# Machine-learning estimates (not first-principles results)

ML-r²SCAN predicts that amorphous Ni49Mo37Cu14 (remark: a learned potential made the glass) has a ΔE<sub>f</sub> of 0.17 eV atom⁻¹.
ML-r2SCAN+rVV10 gives Se<sub>0.44</sub>Zn<sub>0.29</sub>Te<sub>0.27</sub> glass (remark: a learned potential made the glass) a ΔE<sub>f</sub> of -0.30 eV atom⁻¹.
ML-r²SCAN predicts that Ta<sub>0.76</sub>Zr<sub>0.13</sub>Fe<sub>0.11</sub> glass (remark: a learned potential made the glass) has a ΔE<sub>f</sub> of 0.17 eV atom⁻¹.
ML-r2SCAN+rVV10 predicts that amorphous Al44Si26Te30 (remark: a learned potential made the glass) has a ΔE<sub>f</sub> of -0.13 eV atom⁻¹.
ML-r2SCAN+rVV10 gives amorphous Zr15As10In53Se22 (remark: a learned potential made the glass) a ΔE<sub>f</sub> of -0.34 eV atom⁻¹.
ML-r2SCAN+rVV10 gives Nb<sub>0.61</sub>Zr<sub>0.25</sub>Te<sub>0.14</sub>O<sub>2.3</sub> glass (remark: a learned potential made the glass) a ΔE<sub>f</sub> of -2.82 eV atom⁻¹.
ML-r²SCAN gives Al<sub>0.54</sub>B<sub>0.24</sub>P<sub>0.22</sub> glass (remark: a learned potential made the glass) a ΔE<sub>f</sub> of -0.11 eV atom⁻¹.
ML-r2SCAN+rVV10 gives Te<sub>0.68</sub>Se<sub>0.25</sub>Ge<sub>0.07</sub> glass (remark: a learned potential made the glass) a ΔE<sub>f</sub> of 0.07 eV atom⁻¹.
ML-r²SCAN gives Mg<sub>0.5</sub>Mo<sub>0.27</sub>Ni<sub>0.23</sub> glass (remark: a learned potential made the glass) a ΔE<sub>f</sub> of 0.17 eV atom⁻¹.
ML-r2SCAN+rVV10 predicts that hafnium zirconium oxide glass (Zr/(Hf+Zr) = 0.04) (remark: a learned potential made the glass) has a ΔE<sub>f</sub> of -3.73 eV atom⁻¹.
ML-r2SCAN+rVV10 predicts that lanthanum oxynitride glass (N/(N+O) = 0.43) (remark: a learned potential made the glass) has a ΔE<sub>f</sub> of -2.56 eV atom⁻¹.
ML-r2SCAN+rVV10 gives Ge<sub>0.44</sub>Mg<sub>0.43</sub>Nb<sub>0.09</sub>Si<sub>0.04</sub>O<sub>1.62</sub> glass (remark: a learned potential made the glass) a ΔE<sub>f</sub> of -2.37 eV atom⁻¹.
ML-r2SCAN+rVV10 gives Ca<sub>0.63</sub>Al<sub>0.26</sub>Ti<sub>0.11</sub>O<sub>1.24</sub> glass (remark: a learned potential made the glass) a ΔE<sub>f</sub> of -3.25 eV atom⁻¹.
ML-r²SCAN gives amorphous Ni79Fe8B13 (remark: a learned potential made the glass) a ΔE<sub>f</sub> of 0.01 eV atom⁻¹.
ML-r2SCAN+rVV10 predicts that B<sub>0.47</sub>Si<sub>0.4</sub>La<sub>0.13</sub>O<sub>1.7</sub> glass (remark: a learned potential made the glass) has a ΔE<sub>f</sub> of -2.89 eV atom⁻¹.
ML-r2SCAN+rVV10 predicts that amorphous Hf63La29Al8 oxide (remark: a learned potential made the glass) has a ΔE<sub>f</sub> of -3.73 eV atom⁻¹.
ML-r2SCAN+rVV10 predicts that Te<sub>0.76</sub>Ag<sub>0.14</sub>Ge<sub>0.1</sub> glass (remark: a learned potential made the glass) has a ΔE<sub>f</sub> of 0.08 eV atom⁻¹.
ML-r2SCAN+rVV10 gives amorphous Sb44B33Sn23 oxide (remark: a learned potential made the glass) a ΔE<sub>f</sub> of -1.78 eV atom⁻¹.
ML-r2SCAN+rVV10 predicts that InSnZnO<sub>x</sub> glass (In:Sn:Zn = 43:32:25) (remark: a learned potential made the glass) has a ΔE<sub>f</sub> of -1.73 eV atom⁻¹.
ML-r²SCAN gives W<sub>0.59</sub>Y<sub>0.27</sub>Al<sub>0.14</sub> glass (remark: a learned potential made the glass) a ΔE<sub>f</sub> of 0.30 eV atom⁻¹.
ML-r2SCAN+rVV10 predicts that amorphous Zr31Hf31Al22Si16 oxide (remark: a learned potential made the glass) has a ΔE<sub>f</sub> of -3.46 eV atom⁻¹.
ML-r2SCAN+rVV10 gives amorphous P25S75 (remark: a learned potential made the glass) a ΔE<sub>f</sub> of -0.12 eV atom⁻¹.
ML-r²SCAN gives Co<sub>0.74</sub>Nb<sub>0.16</sub>Si<sub>0.1</sub> glass (remark: a learned potential made the glass) a ΔE<sub>f</sub> of -0.01 eV atom⁻¹.
ML-r2SCAN+rVV10 gives Se<sub>0.55</sub>Mg<sub>0.32</sub>Sb<sub>0.13</sub> glass (remark: a learned potential made the glass) a ΔE<sub>f</sub> of -0.87 eV atom⁻¹.